{"formula": "TiPt2Ru", "sg": "P4/mmm", "xc": "ML-DFT (r2SCAN)", "ε1 at 633 nm": 12.1}
{"formula": "Pd3IrGe4", "sg": "Pm", "xc": "ML-DFT (r2SCAN)", "ε1 at 633 nm": 7.2}
{"formula": "HfRuGe", "sg": "P-62m", "xc": "ML-DFT (r2SCAN)", "ε1 at 633 nm": 12.6}
{"formula": "BaPd12C6", "sg": "R-3m", "xc": "ML-DFT (r2SCAN)", "ε1 at 633 nm": 0.1}
{"formula": "Ca4In3Ge5P3Rh3", "sg": "P2/m", "xc": "ML-DFT (r2SCAN)", "ε1 at 633 nm": 6.6}
{"formula": "Cu2Au6Sr", "sg": "C2/m", "xc": "ML-DFT (r2SCAN)", "ε1 at 633 nm": -9.9}
{"formula": "Mg6Ni2Sn", "sg": "Immm", "xc": "ML-DFT (r2SCAN)", "ε1 at 633 nm": -9.6}
{"formula": "Zn2TeAl9", "sg": "P4/mmm", "xc": "ML-DFT (r2SCAN)", "ε1 at 633 nm": -36.6}
{"formula": "BaTaC", "sg": "P4/nmm", "xc": "ML-r2SCAN+rVV10", "ε1 at 633 nm": 0.9}
{"formula": "Eu2Ta2O5Se2", "sg": "P1", "xc": "ML-DFT (r2SCAN)", "ε1 at 633 nm": 5.8}
{"formula": "CaLaCo2Si4", "sg": "Amm2", "xc": "ML-DFT (r2SCAN)", "ε1 at 633 nm": 1.6}
{"formula": "Cr6MgTe2", "sg": "P-62m", "xc": "ML-DFT (r2SCAN)", "ε1 at 633 nm": 6.7}
{"formula": "Ba3Rh3Ga8", "sg": "Immm", "xc": "ML-DFT (r2SCAN)", "ε1 at 633 nm": -0.9}
{"formula": "La3As2Te", "sg": "Immm", "xc": "ML-r2SCAN+rVV10", "ε1 at 633 nm": 9.7}
{"formula": "Mn2FeMo3Pd", "sg": "Cmm2", "xc": "ML-DFT (r2SCAN)", "ε1 at 633 nm": -1.2}
{"formula": "MoCo2Ta", "sg": "I-4m2", "xc": "ML-DFT (r2SCAN)", "ε1 at 633 nm": 7.3}
{"formula": "Sc2Au6B", "sg": "R-3m", "xc": "ML-DFT (r2SCAN)", "ε1 at 633 nm": -4.6}
{"formula": "ScV4Al", "sg": "Pm-3m", "xc": "ML-DFT (r2SCAN)", "ε1 at 633 nm": 4.2}
{"formula": "MgSiIn", "sg": "P-62m", "xc": "ML-DFT (r2SCAN)", "ε1 at 633 nm": -6.6}
{"formula": "Nb4Zn2B", "sg": "Fd-3m", "xc": "ML-DFT (r2SCAN)", "ε1 at 633 nm": 3.1}
{"formula": "HfNiGa", "sg": "Pnma", "xc": "ML-DFT (r2SCAN)", "ε1 at 633 nm": 0.8}
{"formula": "Sc10Cu14Ge3Pd12Au8", "sg": "Cmmm", "xc": "ML-DFT (r2SCAN)", "ε1 at 633 nm": -0.9}
{"formula": "Pd8ZnSe2", "sg": "C2/m", "xc": "ML-DFT (r2SCAN)", "ε1 at 633 nm": -4.6}
{"formula": "LaYRh2", "sg": "Pm-3m", "xc": "ML-DFT (r2SCAN)", "ε1 at 633 nm": -1.1}